Compound, Space group, System, Method, Remark, Result
ZnS(001)/AuCu3 interface, -, -, ML-r2SCAN with HSE06 band edges, this method failed a lab check, electron barrier height 1.55 eV
Al2Ti2O7/Ge interface, -, -, ML-r2SCAN with hybrid band edges, a learned potential made the glass; this method failed a lab check, conduction band discontinuity (Al2Ti2O7 minus Ge) 1.59 eV
cubic Na2O(111)/cubic BeSe(110) interface, -, -, ML-r2SCAN+rVV10, this method failed a lab check, ideal work of separation 0.23 J/m²
BaSr2RhBO2N, P4/nmm, (001) surface, ML-DFT (r2SCAN), -, WF 1.45 eV
Be7SiGeO11, C222, -, ML-DFT (r2SCAN), -, static dielectric constant 6.8
"melt-quenched amorphous S-Te-Ge (31 at.% Te and 14 at.% Ge, balance S)", -, -, ML-r2SCAN+rVV10, a learned potential made the glass, energy of formation ΔE_f -0.07 eV per atom
hexagonal Sc5Si3(10-10)/tetragonal Ca4As2O(001) interface, -, -, ML-r2SCAN+rVV10 with HSE06 band edges, this method failed a lab check, electron barrier height 0.23 eV
Al7GeSb2IrW12O54, "C2/c, #15", -, ML-hybrid DFT (HSE06), -, electronic dielectric constant 3.62